Machine-learning estimates, not calculations

cubic zinc(II) sulfide, N–O defect pair (N_S–O_i) by ML-estimated HSE => pairing energy for p-type limit, E_F = E_v (energy cost of separating the pair) 1.53 eV
wurtzite aluminum nitride in P63mc, Sr–N defect pair (Sr_Al–N_i) by surrogate HSE (remark: shallow levels aren't counted) => transition level ε(2+/+) measured from the VBM 1.05 eV
anatase TiO2 in I41/amd, S on O's site next to Zr on Ti's site by estimated HSE (remark: shallow levels aren't counted) => transition level ε(6+/4+) measured down from the CBM 1.87 eV
cubic cerium(IV) oxide, Ca–vacancy defect pair (Ca_Ce–V_O) by ML-estimated HSE (remark: shallow levels aren't counted) => transition level ε(2+/0) measured down from the CBM 2.74 eV